Estimates, from a fitted model

# ML-estimated band gap [eV]; ML-estimated characteristic Debye temperature [kelvin]
AgCCdFO3 | 3.93 256
CsGa0.27Al0.73Se2O6 | 5.18 297
AlFeS3 | 1.35 323
CsEuO4Si | 3.45 307
FeS3Tb | 0.78 308
CdFe2Se4 | 0.58 193
Ni0.85Cu0.15C2N2 | 2.47 304
AsBrSn | 1.55 179
Nb2O9PbY2 | 3.69 408
Co0.25Ni0.75Ta2O6 | 3.37 470
RbBiCr2Se8 | 0.86 170
Rb0.4Cs1.6KBiCl6 | 3.33 151
Bi0.36Sb1.64Se2.73S0.27 | 1.01 177
Y0.4Gd0.6VO3 | 1.49 492
KSe5Yb3 | 1.55 190
Ir0.67Se1.95S0.05 | 0.75 268
Bi2K2S5Zn | 1.62 200
O4SbTb | 4.09 422
Ba0.4Sr0.6La2ZnO5 | 4.71 386
AlS0.99Se0.01 | 2.71 342
Ge0.61Sn0.39S | 1.37 244
Ag7P3PbO12 | 2.73 226
In0.86Ga0.14P | 1.54 315
Ga2S3Sn3 | 1.16 235